These calculated values have been blurred a little, so none is exact

monoclinic zirconium oxide (P21/c, #14), complex of Zr-site Al and Zr-site La by approximate HSE06 (remark: the host may rearrange around Al_Zr–La_Zr(0)) → (-2/0) level relative to the valence band maximum 2.56 eV
4H-carborundum (P63mc, #186), complex of C-site F and Si-site P by approximate HSE06 → E_b (F_C[+2] + P_Si[+1] ⇌ (F_C–P_Si)[+3], energy cost of separating the pair) -0.46 eV
cubic yttrium(III) oxide (Ia-3, #206), complex of Y-site Zr and an Y vacancy by approximate HSE06 (remark: the host may rearrange around Zr_Y–v_Y(+1)) → (-2/+1) level's depth below the conduction band minimum 4.16 eV
zinc-blende ZnSe (F-43m, #216), complex of Zn-site In and a Zn vacancy by approximate HSE06 → E_b (Fermi level at the conduction band minimum, energy cost of separating the pair) 0.59 eV
hexagonal La2O3 (P-3m1), Y on La's site next to Y on La's site by approximate HSE06 → E_b (Y_La[0] + Y_La[+1] ⇌ (Y_La–Y_La)[+1], energy cost of separating the pair) -0.12 eV
wurtzite AlN (P63mc), interstitial H next to interstitial N by approximate HSE06 → E_b (H_i[+1] + N_i[0] ⇌ (H_i–N_i)[+1], energy cost of separating the pair) 1.29 eV
diamond cubic elemental silicon, complex of a substitutional In impurity and a substitutional In impurity by approximate HSE06 → E_b (neutral defects, energy cost of separating the pair) 1.61 eV
monoclinic HfO2 (P21/c), Nb on Hf's site next to Si on Hf's site by approximate HSE06 → (+1/+2) level's depth below the conduction band minimum 4.49 eV